Machine-learning estimates for materials that may not exist (not calculations):

Within ML-HSE06 with spin–orbit coupling, the GaAs/InP0.875As0.125 heterojunction (substrate: InAs(001)) (remark: this method failed a lab check) is found to have a CBO (InAs0.125P0.875 − GaAs) of 0.2 eV.
glassy P28Te25S47 was studied in ML-r2SCAN with HSE06's shift (remark: a learned potential made the glass; this method failed a lab check), where its predicted Tauc band gap equals 1.3 eV.
Within ML-HSE06 with spin-orbit coupling where it matters, over all directions, monoclinic GaSb3O9 [C2/c, #15] is found to have a CBM effective mass of 0.3 m₀.
Pb(111) on Si3N4(10−10) (β-silicon nitride structure) was studied in ML-r2SCAN+rVV10 with HSE06 band edges, where its Ec − EF at the interface equals 3.6 eV.
Within ML-r2SCAN+U, La2LuCu3SnO10 [P-1] is found to have a predicted bandgap of 0.3 eV.
Within ML-r2SCAN, orthorhombic PrCoNi4B6 [C222, #21] is found to have a K0 of 227 GPa.
Within ML-HSE06, C8H15FN6O4S [P-1] is found to have a predicted bandgap of 4.6 eV.
the triclinic Tl2SiS3(100) surface [P-1, #2] was studied in ML-r2SCAN+D4, where its valence band maximum below the vacuum level equals 5.3 eV.
monoclinic LiPaO3 [C2/m, #12] was studied in ML-r2SCAN, where its CBM effective mass equals 18 m₀.
Substitutional tantalum on the titanium site in monoclinic Ga4TiO8 [C2/m, #12] was studied in ML-HSE06 (remark: further charges may be stable), where its trap level Et − Ev (+1/0) equals 3.6 eV.
glassy 29Al2O3·49ZrO2·21.9TiO2 was studied in ML-r2SCAN (remark: a learned potential made the glass), where its ε(0) equals 17.
Within an ML model of a learned potential, glassy 59.7TiO2·20.1La2O3·9.7Sc2O3·10.4SiO2 is found to have a mass density of 4.9 g/cc.